Machine-learned estimates follow: all values approximate what the named method would give, and none is a calculation or measurement. Some random noise has been added.

Entry for an interstitial F atom at the interface of YGa on Si(111) (remark: an idealized interface): ML-r2SCAN best-site segregation energy = -4.46 eV.
ML-r2SCAN segregation energy per atom (most stable interface position minus a position inside the semiconductor) for one W atom in an interstitial position placed at the TaGe2-on-Ge(110) interface (remark: an idealized interface): -3.5 eV.
ML-r2SCAN | an extra Fe atom between lattice sites where CaGe meets Si(110) (remark: an idealized interface) | best-site segregation energy (interface minus semiconductor interior) | about -1.64 eV
The predicted dopant segregation energy (positive if the dopant prefers the semiconductor interior to every interface site) for the Zr5Ge3/Si(001) interface with an extra Pd atom between lattice sites (remark: an idealized interface), using ML-r2SCAN, is -1.9 eV.
